A fitted model's guesses for materials that may not exist:

crystal	symmetry	theory	ΔH_f [eV per atom]
TiNbSi2IrPt3	I-42d	ML-r2SCAN	-0.86
La4PTe2S	P2/m	ML-r²SCAN+rVV10	-2.04
LiTiN3O10	P4332	ML-r²SCAN+rVV10	-1.11
Ba2CuO4	I4	ML-r²SCAN0	-1.93
Ca2Al2B2IrO10	P-31m	ML-r2SCAN	-2.69
Cu10Ge3MoSe4S10	Pnma	ML-r2SCAN	-0.37
Tl2InPuBr6	P21/c	ML-r²SCAN+U	-1.31
AgBi4S7	Cm	ML-r²SCAN+rVV10	-0.34
Ca3Mg6Al2In4P12	P2/m	ML-r2SCAN	-0.79
LaGa2Al2	I4/mmm	ML-r2SCAN	-0.53
Y6InNiRh2S8	F-43m	ML-r2SCAN	-1.78
Mn3TiO8	P63mc	ML-r2SCAN	-2.24